Output of a DFT surrogate for real and hypothetical materials (not calculations).

## FeCo5O8 (R-3m)
ML-r²SCAN+U results
valence band DOS mass: 6.6 m0